Estimates for ideal, clean interfaces

the PaAs(100) [Fm-3m]/titanium(0001) [P6_3/mmc] interface was studied in ML-predicted r²SCAN+rVV10, where its work per unit area to separate the interface into two free surfaces equals 3.13 J/m^2.
Within ML-predicted r²SCAN+rVV10, the Ta4N5(100) [I4/m]/thallium hexachloroplatinate (100) [Fm-3m] interface (remark: this method failed a lab check: work of separation) is found to have a work per unit area to separate the interface into two free surfaces of 1.61 J/m^2.
Within ML-predicted r²SCAN+rVV10, Fm-3m Ac(111) on Pm-3m ZrIr3(110) is found to have a work per unit area to separate the interface into two free surfaces of 4.21 J/m^2.
Within ML-predicted r²SCAN+rVV10, the germanium(110) [Fd-3m]/calcium metaniobate (100) [Pbcn] interface is found to have a work per unit area to separate the interface into two free surfaces of 0.49 J/m^2.
Within ML-predicted r²SCAN+rVV10, the copper(I) iodide (10-10) [P6_3mc]/strontium molybdate (101) [I4_1/a] interface is found to have a work per unit area to separate the interface into two free surfaces of 0.22 J/m^2.
the carbon(110) [Fd-3m]/V2MoO8(010) [Cmm2] interface was studied in ML-predicted r²SCAN+rVV10, where its work per unit area to separate the interface into two free surfaces equals 1.84 J/m^2.
the scandium(III) selenide (001) [Fddd]/barium fluoride (110) [Fm-3m] interface was studied in ML-predicted r²SCAN+rVV10, where its work per unit area to separate the interface into two free surfaces equals 0.94 J/m^2.
Within ML-predicted r²SCAN+rVV10, the LiPd(10-10) [P-6m2]/silver aluminum telluride (110) [I-42d] interface (remark: this method failed a lab check: work of separation) is found to have a work per unit area to separate the interface into two free surfaces of 1.52 J/m^2.
the Bi2GeO5(100) [Cmc2_1]/sodium azide (01-12) [R-3m] interface was studied in ML-predicted r²SCAN+rVV10, where its work per unit area to separate the interface into two free surfaces equals 0.67 J/m^2.
the zirconium monogermanide (001) [Pnma]/platinum monogermanide (011) [Pnma] interface was studied in ML-predicted r²SCAN+rVV10, where its work per unit area to separate the interface into two free surfaces equals 1.95 J/m^2.
P63/mmc Ru(0001) on Pnma TiSi(110) was studied in ML-predicted r²SCAN+rVV10, where its work per unit area to separate the interface into two free surfaces equals 4.23 J/m^2.
the Zr3Al3C5(0001) [P6_3/mmc]/molybdenum dioxide (001) [P4_2/mnm] interface was studied in ML-predicted r²SCAN+rVV10, where its work per unit area to separate the interface into two free surfaces equals 2.65 J/m^2.
Within ML-predicted r²SCAN+rVV10, P4/nbm BaAl2Te4(100) on R-3m Ca2AsI(10-14) is found to have a work per unit area to separate the interface into two free surfaces of 0.32 J/m^2.
the yttrium sesquicarbide (110) [I-43d]/RuGe(110) [P2_13] interface was studied in ML-predicted r²SCAN+rVV10 (remark: this method failed a lab check: work of separation), where its work per unit area to separate the interface into two free surfaces equals 2.62 J/m^2.
Within ML-predicted r²SCAN+rVV10, the thallium(10-10) [P6_3/mmc]/gallium arsenide (100) [F-43m] interface (remark: this method failed a lab check: work of separation) is found to have a work per unit area to separate the interface into two free surfaces of 0.81 J/m^2.
Within ML-predicted r²SCAN+rVV10, the vanadium(110)–calcium titanate (100) interface (remark: this method failed a lab check: a work of adhesion's change between two substrates) is found to have a reversible work per unit area to separate the interface into two free surfaces of 2.47 J/m^2.
the Co2AlSi2(11-20) [P-3m1]/rubidium sulfide (110) [Fm-3m] interface was studied in ML-predicted r²SCAN+rVV10 (remark: this method failed a lab check: work of separation), where its work per unit area to separate the interface into two free surfaces equals 0.75 J/m^2.
the titanium hydride (101) [I4/mmm]/iridium monosilicide (011) [Pnma] interface was studied in ML-predicted r²SCAN+rVV10, where its work per unit area to separate the interface into two free surfaces equals 2.34 J/m^2.
the Co2MnSi(111) [Fm-3m]/MgAl2C2(0001) [P-3m1] interface was studied in ML-predicted r²SCAN+rVV10 (remark: this method failed a lab check: work of separation), where its work per unit area to separate the interface into two free surfaces equals 2.68 J/m^2.
Within ML-predicted r²SCAN+rVV10, the titanium(0001)–yttrium hexaboride (111) interface (remark: this method has passed no lab check, and failed one on pairs that react) is found to have a reversible work per unit area to separate the interface into two free surfaces of 3.88 J/m^2.
the lanthanum(111)–hafnium disilicide (101) interface was studied in ML-predicted r²SCAN+rVV10 (remark: this method has passed no lab check, and failed one on pairs that react), where its reversible work per unit area to separate the interface into two free surfaces equals 2.7 J/m^2.
the gold(001)–polar orthorhombic hafnia-type zirconia(100) interface was studied in ML-predicted r²SCAN+rVV10 (remark: this method failed a lab check: a work of adhesion's change between two substrates), where its reversible work per unit area to separate the interface into two free surfaces equals 0.7 J/m^2.
the Ti6O(10-10) [P-31c]/magnesium tungstate (010) [P2/c] interface was studied in ML-predicted r²SCAN+rVV10 (remark: this method failed a lab check: work of separation), where its work per unit area to separate the interface into two free surfaces equals 2.5 J/m^2.
Within ML-predicted r²SCAN+rVV10, P63/mmc Co(0001) on P42/mnm MgH2(110) (remark: this method failed a lab check: work of separation) is found to have a work per unit area to separate the interface into two free surfaces of 1.99 J/m^2.
Within ML-predicted r²SCAN+rVV10, the SmRh(100) [Pm-3m]/V3B4(001) [Immm] interface is found to have a work per unit area to separate the interface into two free surfaces of 4.76 J/m^2.
Within ML-predicted r²SCAN+rVV10, the copper diselenide (101) [Pnnm]/TaRu(110) [P4/mmm] interface is found to have a work per unit area to separate the interface into two free surfaces of 3.61 J/m^2.
Within ML-predicted r²SCAN+rVV10, the zirconium(0001)–ditungsten carbide (101) interface (remark: this method has passed no lab check, and failed one on pairs that react) is found to have a reversible work per unit area to separate the interface into two free surfaces of 4.76 J/m^2.
the hafnium carbide (100) [Fm-3m]/iron diselenide (010) [Pnnm] interface was studied in ML-predicted r²SCAN+rVV10 (remark: this method failed a lab check: work of separation), where its work per unit area to separate the interface into two free surfaces equals 0.85 J/m^2.
Within ML-predicted r²SCAN+rVV10, the cerium(111)–Zr-terminated strontium zirconate (101) interface (remark: this method failed a lab check: a work of adhesion's change between two substrates) is found to have a reversible work per unit area to separate the interface into two free surfaces of 1.75 J/m^2.
Within ML-predicted r²SCAN+rVV10, the Zr2Ni(211) [I4/mcm]/palladium ditelluride (0001) [P-3m1] interface is found to have a work per unit area to separate the interface into two free surfaces of 2.87 J/m^2.
the NdGa2(10-11) [P6/mmm]/antimony(0001) [R-3m] interface was studied in ML-predicted r²SCAN+rVV10, where its work per unit area to separate the interface into two free surfaces equals 0.99 J/m^2.
the nickel antimonide (0001) [P6_3/mmc]/gallium arsenide (111)A [F-43m] interface was studied in ML-predicted r²SCAN+rVV10 (remark: this method failed a lab check: work of separation), where its work per unit area to separate the interface into two free surfaces equals 2.32 J/m^2.